crystal  symmetry  system  theory  remark  result
As2S3  P21/c  Cl on S's site  ML-HSE06  further charges may be stable  transition level above valence band (+1/0) 1.50 eV
Y3Sc2Sb3  P63/mcm  (10-12) surface  ML-RPBE  -  adsorption energy of H by RPBE -1.03 eV
Cu₃GaP₈  P2/m, no. 10  -  ML-r2SCAN  -  plasma frequency 2.21 eV
NaLuS₂  R3̄m, no. 166  -  ML-HSE06  -  predicted band gap 3.29 eV
K6NaLiCe4S12  Cmmm  -  ML-HSE06  -  predicted band gap 2.17 eV
P6/mmm TiB₂ (101̄2)/P4₂/mnm SnO₂ (110) Schottky contact, coincidence cell 3  -  -  ML-r2SCAN+rVV10 with HSE06 band edges  this method failed a lab check  electron barrier -0.39 eV
Li6Sr2Mg  Pnma  (101) surface  ML-r2SCAN  -  work function 2.83 eV
(001) Ra₂SrF₆ surface  Immm, no. 71  -  ML-r2SCAN  -  ionization energy 6.84 eV
R3̄c InF₃ (011̄2)/Fd3̄m ZnGa₂O₄ (100) junction  -  -  ML-r2SCAN+rVV10 with HSE06 band edges  -  valence offset (film less substrate) -2.11 eV
ZrNCl monolayer/CuZn (110)  -  -  ML-r2SCAN+rVV10 with HSE06 band edges  this method failed a lab check  electron barrier 0.26 eV
Fm3̄m PaAs (100) on a P6₃/mmc AuSn (101̄1) substrate  -  -  ML-r2SCAN+rVV10  this method failed a lab check  work of separation 1.87 J/m²
Ba₂InAsS₅  Cmc2₁, no. 36  -  ML-r2SCAN+rVV10  -  mean electron effective mass 0.49 m_e
Gd₃Si₅ contact on ZnTe (001)  -  -  ML-r2SCAN  -  interface energy -0.02 J/m²
(211) HfTiC₄O₁₂ surface  P4/n, no. 85  from the bulk band edges  ML-r2SCAN  -  ionization energy 8.58 eV
FeRh  Pm3̄m, no. 221  Fe_Rh–Rh_Fe double antisite, charge: 0  ML-r2SCAN  -  energy to exchange two nearby atoms 0.88 eV
Pt(001) on OsB2(110) (ruthenium diboride structure)  -  -  ML-r2SCAN+rVV10  this method failed a lab check  work of separation 4.46 J/m²